Properties predicted by machine learning (not simulated directly).

With ML-r2SCAN, we obtain for (SiO₂)₀.₉₀₇(La₂O₃)₀.₀₉₃ glass (remark: a learned potential made the glass) a ΔE$_{f}$ of -3.05 eV/atom.

Calculations on nickel scandium telluride (Ni$_{5}$ScTe$_{12}$) in #148 with ML-r2SCAN+rVV10 yield a predicted energy gap of 0.00 eV.

Calculations on Ir8Pt3 in C2/m with ML-r2SCAN+rVV10 yield a shear modulus of 188 GPa.

With ML-HSE06 + spin-orbit coupling, we obtain for In0.25Ga0.75As0.6875Sb0.3125/AlP on InP(001) (remark: this method failed a lab check) a band offset CBM(AlP) − CBM(In$_{0.25}$Ga$_{0.75}$As$_{0.6875}$Sb$_{0.3125}$) of 0.01 eV.

Calculations on Au (001) on CaWO$_{4}$ (112) with ML-r2SCAN+rVV10 with HSE06 band edges yield an electron Schottky barrier of 1.97 eV.

With ML-r2SCAN, we obtain for a neutral Ge-site vacancy in AcBaGe₃ in I4̄2d (Ge-rich) a formation energy of 0.91 eV.

Calculations on monolayer Bi$_{2}$Se$_{3}$/Mo (111) with ML-r2SCAN+rVV10 with HSE06 band edges (remark: this method failed a lab check) yield an electron Schottky barrier of -0.56 eV.

With ML-r2SCAN+rVV10, we obtain for LiBaSrBiSe in #2 a m$_{h}$ of 0.57 m_e.

Calculations on an oxygen dopant on a sulfur site in cesium dysprosium sulfide (CsDyS$_{4}$) in #125 with ML-DD-RSH-CAM (remark: further charges may be stable; 4f levels left out) yield an ε(+1/0) − E$_{v}$ of 0.38 eV.

Calculations on lithium magnesium rhenium nitride (LiMg$_{2}$ReN$_{4}$) in #31 with ML-HSE06 yield a predicted energy gap of 4.02 eV.

Calculations on YIn3 on InGaP2(110) with ML-r2SCAN yield an interfacial energy γ of 0.26 J m⁻².

Calculations on Ru(0001) on Sn-ended Zr2SnC(0001) (211 MAX structure) with ML-r2SCAN+rVV10 (remark: this method failed a lab check) yield a work of separation W$_{sep}$ of 3.65 J m⁻².

With ML-r2SCAN, we obtain for the a-HfSiO$_{4}$/crystalline Ti$_{3}$TaC$_{4}$ interface, interfacial oxygen 7 nm⁻² (remark: a learned potential made the glass) a work of adhesion W$_{ad}$ for rigid separation of 1.53 J m⁻².

With ML-r2SCAN, we obtain for W$_{5}$BN$_{4}$ in #166 a ρ(300 K) of 18.8 micro-ohm cm.

With ML-r2SCAN+rVV10, we obtain for C$_{7}$H$_{4}$FN$_{3}$O$_{2}$ in #14 a predicted energy gap of 2.66 eV.

Calculations on Ir (111) on LiYF$_{4}$ (101) with ML-r2SCAN+rVV10 with HSE06 band edges yield an electron Schottky barrier of 5.00 eV.